C2H8CdCl2As4Se2 (Pmn21); ML-r2SCAN+rVV10 shifted to the HSE06 gap; ideal PCE at 0.5 μm absorber thickness (direct transitions only): 4.7 %
Ca2Fe2GeSn3 (Cm); ML-r²SCAN; density: 5.89 g/cm^3
Ba3Ni2O6 (P-1); ML-r2SCAN+U shifted to the HSE06 gap; optical birefringence (λ → ∞): 0.206
Ba3CaMg2Si4O14 (Cm); ML-r²SCAN; highest thickness coupling coefficient k_t²: 0.21 %